Rh on the vanadium site in VRhS₃ [No. 33] (in the growth limit that most favours this defect) was studied in ML-r2SCAN+rVV10 with HSE06 band edges (remark: further charges may be stable), where its formation energy with Fermi level in mid gap equals 0.76 eV.

Interstitial H in AgZn2InTe4 [I-42m] (in the growth that favours it most) was studied in ML-r2SCAN+rVV10 with HSE06 band edges (remark: further charges may be stable), where its formation energy with Fermi level in mid gap equals 1.92 eV.

Ca on La's site in LaPaSe4 [R-3m] (in the growth that favours it most) was studied in ML-r2SCAN+rVV10 with HSE06 band edges (remark: further charges may be stable), where its formation energy with Fermi level in mid gap equals 0.23 eV.

Within ML-r2SCAN with HSE06 band edges, N on the O site in A-type Dy₂O₃ (in the growth limit that most favours this defect) (remark: further charges may be stable) is found to have a formation energy with Fermi level in mid gap of 0.85 eV.